Output of a DFT surrogate for known or invented materials

[ML-r²SCAN+U] KMnNaO₂ (space group Cccm): heat capacity per unit mass at constant volume and 298 K = 0.735 J/g·K
[ML-r2SCAN] Cu₂Rh₄Sb₃Sc (space group P-4m2): ε″(633 nm) = 16.8